Surrogate-model predictions for real and hypothetical materials (not simulated directly)

| compound | symmetry | system | theory | remark | result |
|---|---|---|---|---|---|
| zinc aluminum tin antimonide ZnAl<sub>3</sub>SnSb<sub>5</sub> | C222 | - | ML-hybrid DFT (HSE06) | - | predicted E<sub>g</sub>^dir 1.1 eV |
| potassium niobium oxide K<sub>7</sub>Nb<sub>12</sub>O<sub>24</sub> | P-1 | - | ML-DFT (r2SCAN) | - | modulus of elasticity 164 GPa |
| Be2ScVO6 | Fm-3m | - | ML-r2SCAN + SOC | - | k-linear spin-splitting coefficient of the valence band 0.000 eV Å |
| CaMnGaMg | P4/nmm | - | ML-r2SCAN+rVV10 | - | maximum plasma energy ħω_p 3.5 eV |
| Ba3SrNb4O14 | P-1 | - | ML-GW (G0W0@r2SCAN) | - | predicted E<sub>g</sub>^dir 4.3 eV |
| La-Sc-Pd-Ga compound La<sub>2</sub>ScPd<sub>3</sub>Ga<sub>4</sub> | P-4m2 | - | ML-DFT (r2SCAN) | - | single-crystal elastic constant C66 19 GPa |
| Ag<sub>2</sub>MgSnTeS<sub>3</sub> | Cm | neutral Ag vacancy defect (Vac<sub>Ag</sub>) | ML-r2SCAN+rVV10 | - | change in total supercell magnetisation on introducing a vacancy 0.00 μB |
| ScTa<sub>3</sub>(AsO<sub>4</sub>)<sub>6</sub> | P-1 | - | ML-DFT (r2SCAN) | - | predicted hydrostatic deformation potential of the lowest direct gap (dE/d ln V) -1.7 eV |
| Sr-La-Pd compound SrLa<sub>2</sub>Pd<sub>9</sub> | R-3m | - | ML-DFT (r2SCAN) | - | ρλ 28 ×10⁻¹⁶ Ω m² |
| Si<sub>0.62</sub>In<sub>0.29</sub>Zr<sub>0.09</sub>O<sub>1.693</sub>N<sub>0.108</sub> glass | - | - | ML-r2SCAN with HSE06's shift | a learned potential made the glass; this method failed a lab check | index of refraction at 633 nm 1.73 |
| copper zinc oxide CuZnO<sub>2</sub> | I4<sub>1</sub>/amd | - | ML-DFT (r2SCAN) | - | cohesive energy E<sub>c</sub> 3.9 eV/atom |
| In(OH)<sub>2</sub>Cl | Pnma | - | ML-r2SCAN+rVV10 shifted to the HSE06 gap | - | predicted offset of the absorption onset above the band gap 0.34 eV |